Surrogate-model predictions

surrogate HSE gives a substitutional B impurity at the Si site adjacent to a substitutional Zn impurity at the Si site (B_Si–Zn_Si) in alpha-quartz silicon dioxide (P3221) (remark: shallow levels aren't counted) a transition level above valence band (-1/-2) of 3.15 eV.
ML-HSE gives a substitutional Ge impurity at the Ga site adjacent to the Li interstitial (Ge_Ga–Li_i) in GaN (gallium(III) nitride) (remark: shallow levels aren't counted) a transition level above valence band (+2/0) of 3.19 eV.